# A fitted model's guesses for known or invented materials

We ran ML-DFT-r2SCAN on V2WCo (P4/mmm) and found that its charge-current spin polarization Pj is -1 %.
We ran ML-DFT-r2SCAN on trigonal B₂FO₄Sc (P3₂, No. 145) and found that its average phonon wavenumber is 585 cm-1.
When orthorhombic BiGaS₃ (Pna2₁, No. 33) (300 K) is calculated with ML-DFT-r2SCAN, the median vg (heat carriers) is 1.59 km/s.
When Y6Mg2TiO (Fm-3m) is calculated with ML-DFT-r2SCAN, the absorptive part of the interband relative permittivity at 1.25 eV is 23.2.